Machine-learning estimates, not calculations

| crystal | functional | remark | W_sep [J m⁻²] |
|---|---|---|---|
| Mo3Te4 (11-20) (R-3)/PtSb (10-10) (P63/mmc) interface | surrogate r²SCAN+rVV10 | - | 0.66 |
| NbC (100) (Fm-3m)/Ba4Sb2O (001) (I4/mmm) interface | surrogate r²SCAN+rVV10 | this method failed a lab check: work of separation | 0.74 |